# Output of a DFT surrogate for materials that may not exist (not simulated directly)

At the ML-r²SCAN level, Zr6As2Se (Amm2) shows an average interband dielectric loss factor ε″ over the 800–2500 nm band of 41.